# Values estimated by a neural network for materials that may not exist (not simulated directly)

ML-r2SCAN+rVV10 run on La-Ta-O-N glass (cation ratio La:Ta = 62:38, N/(N+O) = 0.3) (remark: a learned potential made the glass) finished: mass density ρm = 7.22 g cm⁻³
ML-r2SCAN run on Cs8ScGa32Si7P24 (Cm) finished: estimated band-gap energy = 0.00 eV
ML-r2SCAN+rVV10 run on silicon boron aluminum oxide glass (B/(Si+B+Al) = 0.09, Al/(Si+B+Al) = 0.03) (remark: a learned potential made the glass) finished: mass density ρm = 2.18 g cm⁻³
ML-HSE06 run on RbHBrCl (Cm) finished: estimated band-gap energy = 5.92 eV
ML-r2SCAN run on Li8As2Te (R-3m), (10-11) surface finished: surface energy σ = 0.45 J/m²
ML-r2SCAN+rVV10 with HSE06 band edges run on BiScS3 (R3m), Zr on Sc's site, in the growth that favours it most (remark: further charges may be stable) finished: formation energy with the Fermi level at midgap = 0.10 eV
ML-r2SCAN run on Fr3(B12H12)Br (R-3m) (remark: without LO-TO splitting) finished: maximum zone-center phonon frequency (no LO-TO splitting) = 2611 cm^-1
ML-BEEF-vdW, on RPBE's structures run on Gd2BiO2 (I4/mmm), (103) surface finished: E_ads of OOH (BEEF-vdW) = 1.96 eV
ML-r2SCAN run on amorphous Si65Li23Na12 oxide (remark: a learned potential made the glass) finished: dielectric constant κ (static) = 5.40
ML-r2SCAN+U run on Sc2V4O9 (P2/c), (001) surface, from the bulk band edges finished: E_vac − E_VBM = 4.25 eV
ML-r2SCAN+rVV10 run on amorphous Si55Ti27Mg18 oxide (remark: a learned potential made the glass) finished: per-atom formation energy = -3.04 eV per atom
ML-r2SCAN run on HoPdPtIn (P63mc) finished: bulk modulus K = 123 GPa
ML-r2SCAN and r2SCAN+rVV10 run on BaCaZnTe9As8 (Cmc21) finished: static dielectric constant = 23.6
ML-RPBE run on CaEr2Se4 (Pnma), (001) surface finished: *CO adsorption energy ΔE from RPBE = -0.38 eV
ML-r2SCAN+rVV10 run on Na4SnSe4 (P-421c), 300 K finished: lattice thermal conductivity without isotope scattering = 0.78 W m-1 K-1
ML-r2SCAN+U run on Ca6MnO8 (Fm-3m), 300 K finished: lattice thermal conductivity without isotope scattering = 10.1 W m-1 K-1
ML-r2SCAN and r2SCAN+rVV10 run on K4HgAs2 (R-3m) finished: optical dielectric constant = 4.74
ML-r2SCAN run on Cs6Pt5S6O4 (P2221) finished: estimated band-gap energy = 1.20 eV
ML-r2SCAN run on C20H13ClO3 (P-1) finished: estimated band-gap energy = 2.47 eV
ML-r2SCAN+rVV10 run on K2LiAgSe2 (Ibam) finished: hole effective mass = 1.06 m₀
ML-r2SCAN with HSE06's shift run on amorphous Zr66Hf34 oxynitride with 59% N (remark: a learned potential made the glass; this method failed a lab check) finished: estimated optical band gap Eg from the Tauc plot = 2.90 eV
ML-r2SCAN+rVV10 with HSE06 band edges run on Ba2TiSiP4 (I-4), point defect B_P (remark: further charges may be stable) finished: transition level ε(0/-1) measured from the VBM = 0.77 eV
ML-HSE06 run on BaMgSbF (P4/nmm) finished: optical dielectric constant = 6.29
ML-r2SCAN run on S dissolved in Ir at 600 K finished: free energy of solute segregation to grain boundaries = -1.87 eV